# A fitted model's guesses for possibly hypothetical materials

According to ML-r2SCAN+rVV10, a B1 LiF(100)/4H SiC(0001)B junction, fit 2 (remark: this method failed a lab check) has a W_sep of 0.95 J/m2.

According to ML-r2SCAN+rVV10, a cubic SrO(100)/matlockite-type BaHBr(001) junction (remark: this method failed a lab check) has a W_sep of 0.27 J/m2.